Machine-learning estimates, not calculations

crystal, theory, remark, work of separation per unit area [J m-2]
fcc Al(100)/α-BaCu₂S₂(100) interface, estimated r2SCAN+rVV10, this method failed a lab check: work of separation, 1.74